Calculated results with some random noise added

- wurtzite gallium(III) nitride, Cd_Ga–C_Ga complex: approximate HSE06 (0/+) donor level above the valence band 0.82 eV